compound & symmetry & theory & result \\
\hline
CaMgVAg3Pd6 & R-3m, no. 166 & ML-r²SCAN & unscreened plasma energy of the conduction electrons 3.28 eV \\
Ti3Zr7O20 & Cmmm, no. 65 & ML-r2SCAN shifted to the HSE06 gap & refractive index for 589 nm light polarised parallel to the c-axis 2.27 \\
Pt3Bi8Ga & Pm-3m, no. 221 & ML-r²SCAN & P-wave velocity VP 3.04 km/s \\
Cs3La3Sn5Se9S2 & P2_1/m, no. 11 & ML-r2SCAN+rVV10 & energy separation between the two lowest conduction bands 0.14 eV \\